Machine-learning estimates, not calculations

crystal; symmetry; system; method; remark; result
silicon; -; +1 state of interstitially diffusing Nb; ML-HSE06; -; migration barrier 2.06 eV
alpha-quartz SiO2; P3221; single Ag atom replacing Si as a nearest neighbour of B on the Si sublattice; ML-predicted HSE06; -; binding energy with pair and constituents neutral 1.63 eV
wurtzite AlN; P63mc; Lu on Al's site next to Ti on Al's site; ML-HSE06; -; binding energy with the Fermi level at the valence band's top 0.05 eV
alpha-Al2O3; -; complex of the Cr_i defect and the Hf_Al substitutional defect at nearest-neighbour separation; estimated HSE06; -; energy gain upon Hf_Al(+1) + Cr_i(0) → Hf_Al–Cr_i(+1) 1.03 eV
monoclinic ZrO2; -; Ge on Zr's site next to W on Zr's site; ML-estimated HSE06; -; binding energy (positive if they attract) (Ge_Zr(-2) + W_Zr(0) → Ge_Zr–W_Zr(-2)) 0.09 eV
HfO2; P21/c; Re in interstitial configuration [+1], monoclinic; estimated r2SCAN; -; migration barrier 3.27 eV
4H-SiC; P63mc; aluminum in place of one carbon atom next to scandium on the silicon site; ML-estimated HSE06; shallow levels aren't counted; distance of the +1/0 level below the conduction band 2.27 eV
β-Ga2O3; -; single Se atom replacing O paired with the S-on-O substitution at nearest-neighbour distance; surrogate HSE06; -; energy gain upon S_O(+2) + Se_O(+2) → S_O–Se_O(+4) -0.14 eV
BN; F-43m; complex of a single Na interstitial and Fe on the B sublattice at nearest-neighbour separation; estimated HSE06; -; pair binding energy for a Fermi level at the conduction band's bottom 1.68 eV
HfZrO4; Pc; Sc_Hf-Zn_Zr complex, an ordered alloy; ML-estimated HSE06; shallow levels aren't counted; energy of the 0/-1 transition above the valence band top 1 eV
anatase (TiO2); -; C on Ti's site next to interstitial Mn; estimated HSE06; -; binding energy (positive if they attract) (between neutral defects) 1.4 eV